Output of a DFT surrogate for real and hypothetical materials.

crystal; symmetry; case; method; remark; result
GeNbN3; R-3, No. 148; -; ML-HSE06+D3; -; estimated VBM–CBM gap 2.40 eV
Cs2I4O11; P21/c; -; ML-r2SCAN; -; lattice contribution to the thermal conductivity at 300 K (directional average, single isotope per element, r2SCAN + BTE) 0.73 W/m·K
MgTi2Ir2; P4/mbm, No. 127; -; ML-r2SCAN; -; shear elastic modulus 54 GPa
UZr7B16; P6/mmm; -; ML-r2SCAN; -; formation energy -0.97 eV/atom
rock salt-type LiCl(110)–Ag(001) interface; -; -; ML-r²SCAN+rVV10 with HSE06 band edges; -; electron Schottky barrier 3.73 eV
Zr5IrPb2; I4/mcm, No. 140; neutral Ir vacancy, Ir-rich regime; ML-r2SCAN; -; energy of formation 3.52 eV
Li2La2Lu2Bi4PbO16; P21, No. 4; -; ML-r2SCAN; -; electron effective mass 1.12 m0
TiCo6Ga (110) surface; Fm-3m, No. 225; -; ML-r2SCAN; -; workfunction 4.34 eV
a-S0.39As0.34Ge0.27; -; -; ML-HSE06; a learned potential made the glass; estimated band gap excluding tail states 2.06 eV
junction between AlSb0.1875As0.8125 and Ga0.0625Al0.9375As, strained to GaAs (001); -; -; ML-HSE06 with spin–orbit coupling; this method failed a lab check; valence band offset Ev(first layer) − Ev(second layer) 0.37 eV
HfO2(110) (polar orthorhombic hafnia type)–CuPd(110) interface; -; -; ML-r²SCAN+rVV10; this method failed a lab check; ideal work of separation 1.65 J m-2
Sc6Mn6Ni5Rh3; P63mc; -; ML-r2SCAN; -; shear elastic modulus 56 GPa